Surrogate-model predictions

Calculations on Cu migration by the interstitial mechanism in SiC (space group F-43m) (3C, charge 0) with surrogate HSE06 yield a migration barrier of 1.29 eV. Calculations on the Mn_Al-Si_N pair in wurtzite AlN with surrogate HSE06 (remark: shallow levels aren't counted) yield a (0/-1) level measured from the valence band maximum of 2.9 eV. Calculations on a P atom occupying a Hf site paired with Sc in place of one Hf atom in monoclinic HfO2 (space group P21/c) with ML-estimated HSE06 (remark: shallow levels aren't counted) yield a ε(+1/0) − E_V of 0.59 eV. Calculations on substitutional Mn on the Al sublattice next to a vacant O site in α-Al2O3 with ML-HSE06 (remark: shallow levels aren't counted) yield a +2/+1 level below the conduction band minimum of 5.78 eV. With surrogate HSE06, we obtain for an Ag atom occupying a Zr site next to substitutional Ca on the Zr sublattice in monoclinic ZrO2 (space group P21/c) (remark: shallow levels aren't counted) a ε(-3/-4) above the valence band maximum of 2.36 eV. Calculations on the 1NN complex of Ba on the Ti sublattice with Na at a site normally held by Ti in anatase (TiO2) with ML-predicted HSE06 (remark: shallow levels aren't counted) yield a 0/-1 thermodynamic level below the CBM of 2.51 eV. Calculations on sodium replacing a silicon atom next to a H_i interstitial in β-Si3N4 (space group P63/m) with ML-predicted HSE06 yield an association energy for Na_Si(-2) + H_i(+1) → Na_Si–H_i(-1) of 2.58 eV. Calculations on the first-neighbour pair formed by Te occupying one O site and the Si-on-Sc substitution in cubic Sc2O3 (space group Ia-3) with surrogate HSE06 yield an energy lowering upon pairing, Si_Sc(+1) + Te_O(+4) → Si_Sc–Te_O(+5) of 0.67 eV. Calculations on a vacancy of O next to interstitial Cr in α-quartz SiO2 (space group P3221) with estimated HSE06 yield a binding energy (positive if they attract) (v_O(+2) + Cr_i(+2) → v_O–Cr_i(+4)) of -2.39 eV. Calculations on the Ca_Zn-Co_i complex in wurtzite ZnO with surrogate HSE06 (remark: shallow levels aren't counted) yield a charge transition level (+3/+2) below the conduction band minimum of 2.28 eV. With surrogate HSE06, we obtain for a Cl_i interstitial beside bromine on the oxygen site in hexagonal La2O3 a neutral binding energy of 2.71 eV. Calculations on Se at a site normally held by Si and an extra Cr atom between lattice sites side by side in silicon with ML-HSE06 yield a pair binding energy at total charge 0 of 0.98 eV. Calculations on Ta on interstitial sites [+2] in cuprite Cu2O with estimated r2SCAN yield a hopping barrier for long-range diffusion of 0.8 eV. With estimated HSE06, we obtain for a Be_C substitution paired with substitutional Te on the C sublattice in cubic diamond (C) (remark: shallow levels aren't counted) a ε(+1/0) referenced to the valence band edge of 1.57 eV. Calculations on I on O's site next to interstitial H in rutile SnO2 with surrogate HSE06 yield a binding energy (positive if they attract) (Fermi level at the valence band's top) of -0.82 eV. Calculations on a Ba atom occupying a B site paired with interstitial Co in h-BN with surrogate HSE06 (remark: shallow levels aren't counted) yield an energy of the +3/+2 transition below the conduction band bottom of 5.38 eV.